ML estimates for possibly hypothetical materials (not calculations)

[ML-r2SCAN] AuHg2BSe4 (R-3m), (0001) surface, from the bulk band edges: ionization potential = 5.45 eV